Learned estimates of DFT results for possibly hypothetical materials (not calculations).

formula  symmetry  case  method  remark  (+/0) donor level above the valence band [eV]
BeZnO2  P3m1  F atom occupying an O lattice site  ML-HSE06  further charges may be stable  4.10
Ca5Al10As13P  P21  As vacancy  ML-r²SCAN with HSE06 band edges  further charges may be stable  1.02
Na6SrF8  Fm-3m  interstitial F  ML-HSE06  further charges may be stable  0.69
RbGaH4  Pnma  H vacancy  ML-DD-RSH-CAM  further charges may be stable  5.30
Al5C3N  P63mc  C vacancy  ML-DD-RSH-CAM  further charges may be stable  1.69
Cd3TeS2  Cc  Te antisite on the Cd site  ML-HSE06  further charges may be stable  0.83
cubic NiO  -  Ni self-interstitial  ML-r²SCAN with HSE06 band edges  further charges may be stable  3.05
ordered Ga2Te1.5S1.5  R3m  Te vacancy  ML-HSE06  further charges may be stable  0.49
P2Te7  P21/c  Cl on Te's site  ML-r²SCAN+rVV10 with HSE06 band edges  further charges may be stable  0.68
Sr3NdRhO6  R-3c  La on Sr's site  ML-r²SCAN with HSE06 band edges  further charges may be stable; 4f levels left out  2.73
MoSeS  P-3m1  interstitial Li  ML-DD-RSH-CAM  further charges may be stable  1.13
MgZn4S5  P3m1  Tm on Mg's site  ML-r²SCAN with HSE06 band edges  further charges may be stable; 4f levels left out  3.33
BeSiAsP  I212121  As vacancy  ML-DD-RSH-CAM  further charges may be stable  0.90
Rb2Te3  Pnma  F atom occupying a Te lattice site  ML-r²SCAN+rVV10 with HSE06 band edges  further charges may be stable  0.44
HfSiO4  I41/amd  Cl atom occupying an O lattice site  ML-HSE06  further charges may be stable  5.73
Ba2SrWO6  C2/m  Rh atom occupying a Sr lattice site  ML-r²SCAN with HSE06 band edges  further charges may be stable  2.67